Machine-learning estimates, not calculations

compound & functional & remark & separation work [J m⁻²] \\
\hline
NiTe₂(0001) deposited on TlBiTe₂(10-14) & surrogate r2SCAN+rVV10 & this method failed a lab check: work of separation & 0.4 \\
Cs₂O(0001) deposited on SiO₂(110) (I-42d) & surrogate r2SCAN+rVV10 & - & 0.5 \\
Im-3m Nb(110) on P4/mmm NbIr(100) & surrogate r2SCAN+rVV10 & - & 5.4 \\
P63mc CdBr2(0001) [4H polytype] on P-4m2 AlInAs2(100) [zincblende (110)] & surrogate r2SCAN+rVV10 & - & 0.2 \\
hexagonal YSi₂(11-20) deposited on Hf₅Te₄(110) & surrogate r2SCAN+rVV10 & - & 1.2 \\
Fd-3m Ti2C(111) on P42/mnm Ti2N(110) & surrogate r2SCAN+rVV10 & - & 4.2 \\
LaPd₃(100) deposited on NbPd₃(001) & surrogate r2SCAN+rVV10 & - & 4.5 \\
Fm-3m HoTe(100) on Pm-3m Ti3AlC(110) & surrogate r2SCAN+rVV10 & - & 2.3 \\